Estimates, from a fitted model

> what's the room-temperature ML-estimated band gap of Tl₂.₈₅Rb₀.₁₅TaS₄?
2.0 electron-volts

> what's the room-temperature ML-estimated average atomic volume of Cu₄Ge₄Pb₄C₄IO₂₈?
14.23 Å³

> what's the room-temperature ML-estimated polycrystalline bulk modulus of BaH2TeO5?
39.4 gigapascals

> what's the room-temperature ML-estimated Debye temperature of TbRhGe₃?
350 K

> what's the room-temperature ML-estimated highest phonon frequency of HoNbNi₂O₆?
759 cm⁻¹

> what's the room-temperature ML-estimated highest phonon frequency of KGeSeN?
887 cm⁻¹

> what's the room-temperature ML-estimated band gap of V₀.₈Zn₂BiP₀.₂O₆ (P1̄)?
2.5 electron-volts

> what's the room-temperature ML-estimated polycrystalline bulk modulus of TlTe₃?
17.3 gigapascals

> what's the room-temperature ML-estimated band gap of C0.99N0.01?
5.0 electron-volts

> what's the room-temperature ML-estimated band gap of Li0.3Cs0.7PbI3 (Pnma)?
2.0 electron-volts

> what's the room-temperature ML-estimated formation enthalpy per atom of Ag₃PSe₃?
-0.21 eV atom⁻¹

> what's the room-temperature ML-estimated band gap of Cs₂Hg₆S₄.₂Se₂.₈?
1.3 electron-volts

> what's the room-temperature ML-estimated resistivity of Sn₇W₃?
160 μΩ·cm

> what's the room-temperature ML-estimated Debye temperature of K₃Na₄Tm₃Pt₂S₁₀?
240 K

> what's the room-temperature ML-estimated band gap of Li0.8Zn0.22Ga0.2Ge1.78N3?
3.5 electron-volts

> what's the room-temperature ML-estimated conduction-band effective mass of Rb₉Cu₇Cl₂₃?
8.7 m₀